Q: What does ML-r²SCAN+rVV10 give for FeHfTe4 (2L) (remark: this method failed a lab check)?
A: The work of separation is 0.36 J/m2.

Task: estimate the ML-r²SCAN+rVV10 result for bilayer GeSb2S4 (remark: this method failed a lab check).
Answer: work of separation 0.30 J/m2

Q: What does ML-r²SCAN+rVV10 give for MgBr2 (2L) (remark: this method failed a lab check)?
A: The work of separation is 0.17 J/m2.

Task: estimate the ML-r²SCAN+rVV10 result for bilayer ThSe3 (remark: this method failed a lab check).
Answer: work of separation 0.28 J/m2

Q: What does ML-r²SCAN+rVV10 give for ZrNI (2L) (remark: this method failed a lab check)?
A: The work of separation is 0.26 J/m2.

Q: What does ML-r²SCAN+rVV10 give for BaSb2F12 (2L) (remark: this method failed a lab check)?
A: The work of separation is 0.28 J/m2.

Task: estimate the ML-r²SCAN+rVV10 result for bilayer Y2S2Se (remark: this method failed a lab check).
Answer: work of separation 0.29 J/m2

Task: estimate the ML-r²SCAN+rVV10 result for CdAsSe3 (2L) (remark: this method failed a lab check).
Answer: work of separation 0.27 J/m2

Task: estimate the ML-r²SCAN+rVV10 result for PbBi2Te2S2 (2L) (remark: this method failed a lab check).
Answer: work of separation 0.29 J/m2

Q: What does ML-r²SCAN+rVV10 give for SbAsO4 (2L) (remark: this method failed a lab check)?
A: The work of separation is 0.44 J/m2.

Q: What does ML-r²SCAN+rVV10 give for bilayer NbClTe2 (remark: this method failed a lab check)?
A: The work of separation is 0.29 J/m2.

Q: What does ML-r²SCAN+rVV10 give for bilayer FeBr3 (remark: this method failed a lab check)?
A: The work of separation is 0.20 J/m2.

Task: estimate the ML-r²SCAN+rVV10 result for bilayer Y2Te2O7F2 (remark: this method failed a lab check).
Answer: work of separation 0.49 J/m2

Task: estimate the ML-r²SCAN+rVV10 result for AuNiS4 (2L) (remark: this method failed a lab check).
Answer: work of separation 0.52 J/m2

Task: estimate the ML-r²SCAN+rVV10 result for bilayer Nb3Cl8 (remark: this method failed a lab check).
Answer: work of separation 0.23 J/m2

Q: What does ML-r²SCAN+rVV10 give for bilayer YTe2Se (remark: this method failed a lab check)?
A: The work of separation is 0.39 J/m2.